Machine-learning estimates, not calculations

estimated r²SCAN+rVV10 predicts that Nb₂O₅(100)/BeSiN₂(100) has a separation work of 2.62 J/m^2. estimated r²SCAN+rVV10 predicts that PdCu₃(110)/Ag₂F(011̄1) has a separation work of 1.95 J/m^2. estimated r²SCAN+rVV10 predicts that V₃B₂(100)/PdSi(011) has a separation work of 4.43 J/m^2. estimated r²SCAN+rVV10 predicts that P-3m1 Sm2O2S(0001) on R-3m KPrTe2(10-14) has a separation work of 0.6 J/m^2. estimated r²SCAN+rVV10 predicts that Nb₃B₂(110)/K₂S(110) (remark: this method failed a lab check: work of separation) has a separation work of 1.11 J/m^2. estimated r²SCAN+rVV10 gives rhombohedral MoB2-structured MoB₂(101̄4) with a La(001) overlayer (remark: this method has passed no lab check, and failed one on pairs that react) an ideal work of separation (W_sep) of 2.79 J/m^2. estimated r²SCAN+rVV10 predicts that Ba₃SnO(100)/LaMg₃(100) has a separation work of 1.44 J/m^2. estimated r²SCAN+rVV10 predicts that Li(100)/Nb₄N₅(001) has a separation work of 2.03 J/m^2. estimated r²SCAN+rVV10 predicts that AlAs(100)/SrTiO₃(100) has a separation work of 1.88 J/m^2. estimated r²SCAN+rVV10 gives SiC₂N₄(100)/Na₄OI₂(001) a separation work of 0.36 J/m^2. estimated r²SCAN+rVV10 predicts that AlGaAs₂(100) [zincblende (110)]/CaIn₂P₂(101̄0) has a separation work of 0.97 J/m^2. estimated r²SCAN+rVV10 gives B-terminated aluminium diboride-structured HfB₂(0001) with a Pt₃Sn(111) overlayer (remark: this method has passed no lab check, and failed one on pairs that react) an ideal work of separation (W_sep) of 3.5 J/m^2.